Rough figures, taken from calculations and perturbed at random.

Checked the approximate HSE (1-/2-) defect level below the bottom of the conduction band for an Al–B defect pair (Al(Si)–B(Si)) in β-Si3N4 and got about 3.9 eV.
If you need the (1-/2-) defect level below the bottom of the conduction band for Be on In's site next to C on P's site in zinc-blende InP (F-43m), approximate HSE gives 1.4 eV.
With approximate HSE, the (1+/0) defect level below the bottom of the conduction band for Ca on Ga's site next to Ge on Ga's site in wurtzite GaN (P63mc) is 3.3 eV.
System: a Nb–vacancy defect pair (Nb(Ti)–V(Ti)) in tetragonal TiSrO3 (remark: sensitive to the host's soft mode; the perfect host can distort, which the reference lacks; the host may rearrange around Nb_Ti–v_Ti(+1); Nb_Ti–v_Ti can rearrange into a lower defect); functional: approximate HSE; (1+/3-) defect level below the bottom of the conduction band: 2.2 eV.
Result for a C–vacancy defect pair (C(O)–V(O)) in alpha-quartz SiO2 (remark: the host may rearrange around C_O–v_O(+4); C_O–v_O(+4) may not be converged; C_O–v_O(+2) has rearranged away from the named sites; the host may rearrange around C_O–v_O(+2); a lower state of C_O–v_O(+2) may be missing; C_O–v_O(+2) may not be converged), approximate HSE level, (4+/2+) defect level below the bottom of the conduction band: 7.16 eV.
The table lists the approximate HSE (1+/0) defect level below the bottom of the conduction band for a Mg–H defect pair (Mg(Sc)–H(i)) in C-type Sc2O3 as 5.4 eV.
For the (0/1-) defect level below the bottom of the conduction band of N on As's site next to interstitial H in zinc-blende GaAs (F-43m) (remark: the host may rearrange around N_As–H_i(-1)), approximate HSE yields 0.6 eV.
For Mg on Al's site next to Y on Al's site in alpha-Al2O3 (R-3c), the (2+/1+) defect level below the bottom of the conduction band expected from approximate HSE is about 7.8 eV.
For a S–O defect pair (S(O)–O(i)) in monoclinic HfO2 (P21/c, monoclinic) (remark: S_O–O_i(0) has rearranged away from the named sites), the (0/2-) defect level below the bottom of the conduction band expected from approximate HSE is about 2.5 eV.
The (2-/3-) defect level below the bottom of the conduction band for a N–vacancy defect pair (N(As)–V(Ga)) in cubic GaAs, according to approximate HSE, is about 0.67 eV.
In the approximate HSE description of P on Si's site next to a vacancy of Ge in zinc-blende SiGe (F-43m, an ordered alloy) (remark: P_Si–v_Ge(+1) can rearrange into a lower defect; P_Si–v_Ge(0) can rearrange into a lower defect; at or just beyond a band edge in HSE06), the (1+/0) defect level below the bottom of the conduction band is 1.1 eV.
For the (1+/0) defect level below the bottom of the conduction band of a F–vacancy defect pair (F(O)–V(Si)) in hafnon (HfSiO4) (remark: F_O–v_Si(+1) can rearrange into a lower defect; the host may rearrange around F_O–v_Si(+1); the host may rearrange around F_O–v_Si(0); F_O–v_Si can rearrange into a lower defect), approximate HSE yields 5.68 eV.
For the (3-/4-) defect level below the bottom of the conduction band for Si on Ge's site next to a vacancy of Ge in rutile GeO2 (P42/mnm) (remark: Si_Ge–v_Ge(-4) may not be converged; Si_Ge–v_Ge can rearrange into a lower defect), the approximate HSE value is 1.62 eV.
Within the approximate HSE approximation, the (2+/1+) defect level below the bottom of the conduction band for a P–C defect pair (P(Si)–C(i)) in 4H-SiC (P63mc, hexagonal) takes the value about 2.44 eV.
